# Estimates from a network trained on simulations

When monoclinic C₄I₅K₄Pt₂Rb₅ in C2/m is calculated with ML-DFT-r2SCAN, the Young's modulus is 22.4 GPa.